Estimates, from a fitted model

For each compound: ML-estimated band gap [eV]; ML-estimated polycrystalline bulk modulus [GPa]; ML-estimated volume per atom [Å^3]
Cu0.2Ag0.8Cl: 2.93 38.5 22
Sn2SbS0.9Se1.1I3: 1.55 20.8 33
In0.17Ga0.83P: 2.25 82 21
Rb2TcH9 (P-62m, No. 189): 5.42 13.6 14.0
TlO2: 1.92 146 13.2
NaYbZnS3: 2.58 46.4 21
NCl3: 3.74 6.8 25
Li2Ce(PO4)2 (P21/c, No. 14): 2.90 66 12.5
BaCdSSe: 2.49 44.6 28
RbInSe6 (Pca21, No. 29): 1.82 17.2 30
RbCaBr3: 6.45 17.7 35
K2ZrCdSe4: 2.22 26.7 29
Li0.96K0.04CaAlF6: 12.36 68 11.8
Cu2GeTe2.34Se0.66: 0.45 56 25
TaI2: 1.77 20.6 33
Ga1.12Cu0.5S2.88: 2.04 43.2 21
LuInO3: 3.65 172 13.6
Cd0.02Be0.98O: 8.82 200 7.3
BaNi2O3 (P63mc): 2.06 91 14.2
Rb4MnCl6: 5.39 19.2 31
ZnSr3Te4: 2.38 36.7 34
GaAs0.92Sb0.08: 1.17 72 23
Ca10Er2Si6O25: 6.66 110 13.1
LaPr3N4: 1.23 124 17.6